To the reader: each result here is what a machine-learned model estimates the named functional would give, not a calculation or measurement. Some random noise has been added.

Property: interfacial work of separation (both surfaces relaxed, impurity retained by the one that binds it more strongly); system: the NiAl(110)/rhombohedral perovskite-type LaAlO3(10-10) interface after the addition of 0.58 ML of H (remark: not checked against measurements); ML-predicted r2SCAN value: about 0.51 J/m2.
ML-predicted r2SCAN+rVV10 puts the relaxed separation energy per unit area for NiAl(110)/N-ended ε-TaN-type TaN(11-21) with 7.1e14 atoms/cm² of Si between film and substrate (remark: this method has passed no lab check, and failed one on pairs that react) at 2.9 J/m2.
The ML-predicted r2SCAN functional places the work of separation (relaxed, with the impurity staying on whichever surface gives the lower energy) for an interface holding S at a dose of 1.4e15 cm^-2 between Co(0001) and LiF(001) (rock salt structure) (remark: not checked against measurements) at 0.03 J/m2.
Our ML-predicted r2SCAN estimate of the separation energy per unit area (after relaxation, impurity kept on the side that minimizes the energy) for Al(111)/rock salt-type HfC(110) with 3.3 atoms/nm² of S between film and substrate (remark: not checked against measurements) is 2.44 J/m².
Our ML-predicted r2SCAN estimate of the relaxed work of adhesion for molybdenum disilicide-type MoSi2(001) coated with Ag(111), with 12.0 O atoms per square nanometre at the boundary (remark: not checked against measurements) is about 0.02 J/m².
What does ML-predicted r2SCAN give for the interfacial work of separation of the TiN(001)/VB(101) (CrB structure) junction incorporating N at 10.4 atoms per nm² (remark: not checked against measurements)? 1.4 J/m2.
The ML-predicted r2SCAN+rVV10 number for the work of separation (relaxed separated slabs minus the joined interface, per unit area, with the impurity on its preferred side) of the Ru(0001)/Sr-ended orthorhombic perovskite-type SrSnO3(010) stack with C at 3.1 atoms per nm² between the layers (remark: this method failed a lab check: a work of adhesion's change between two substrates) is about 1.12 J/m2.
The value we adopt for the ML-predicted r2SCAN work of separation (relaxed separated slabs minus the joined interface, per unit area, with the impurity on its preferred side) of a film of Pd(111) on ZrO2(210) (polar orthorhombic hafnia structure) with Cl at 0.44 monolayer coverage at the interface (remark: not checked against measurements) is 0.1 J/m².
For Ag(001) in contact with Sr-ended SrHfO3(010) (orthorhombic perovskite structure) across an interface containing an amount of C equivalent to 1/4 ML (remark: this method failed a lab check: a work of adhesion's change between two substrates), the relaxed work of separation (cost per unit area of detaching the film, with the impurity on the more favourable face) at the ML-predicted r2SCAN+rVV10 level of theory is 0.31 J/m².
The predicted work of separation (relaxed, with the impurity staying on whichever surface gives the lower energy) for Ru(0001)/V-ended VB2(0001) (aluminium diboride structure) with S at 0.78 monolayer coverage between film and substrate (remark: this method has passed no lab check, and failed one on pairs that react), using ML-predicted r2SCAN+rVV10, is 1.66 J/m2.
If you need the impurity-modified work of separation for the Re(0001)/MgWO4(-111) (wolframite structure) interface with 4.5e14 atoms/cm² of S (remark: not checked against measurements), ML-predicted r2SCAN gives 0.1 J/m².
Result for the interface between TiN(001) and Zr-ended ZrB2(0001) (aluminium diboride structure) containing a sheet density of 6.7e14 Ti atoms per cm² (remark: this method has passed no lab check, and failed one on pairs that react), ML-predicted r2SCAN+rVV10 level, relaxed separation energy per unit area: 2.9 J/m².
The table lists the ML-predicted r2SCAN relaxed work of separation for Au(001) on aluminium diboride-type ScB2(10-11) with Cl at a coverage of 0.50 ML trapped beneath the film (remark: not checked against measurements) as about 0.4 J/m².
The short answer is that the ML-predicted r2SCAN work of separation (relaxed, with the impurity staying on whichever surface gives the lower energy) for corundum-type Al2O3(0001) covered first with H at 0.58 monolayer coverage and then with Ag(001) (remark: not checked against measurements) is 0.53 J/m2.
ML-predicted r2SCAN+rVV10 | the interface between Bi(0001) and TaN-ended TaN(10-11) (tungsten carbide structure) containing N at 2.00 monolayer coverage (remark: this method has passed no lab check, and failed one on pairs that react) | relaxed work of adhesion | 0.54 J/m²
ML-predicted r2SCAN+rVV10 relaxed work of separation (cost per unit area of detaching the film, with the impurity on the more favourable face) for Rh(001) on bixbyite-type In2O3(110) with 1.2e15 N atoms per square centimetre trapped beneath the film (remark: this method failed a lab check: a work of adhesion's change between two substrates): 0.6 J/m².
For the relaxed work of separation of the Rh(001)/La2SiO5(-101) (X1 oxyorthosilicate structure) interface with 9.0 atoms/nm² of S (remark: this method failed a lab check: a work of adhesion's change between two substrates), ML-predicted r2SCAN+rVV10 yields 0.6 J/m².
